| Crystal | Theory | Remark | Formation energy [eV/atom] |
|---|---|---|---|
| amorphous Te11.2Bi9.5Ta7.6Nb4.6O67.1 | ML-r2SCAN+rVV10 | a learned potential made the glass | -2.0 |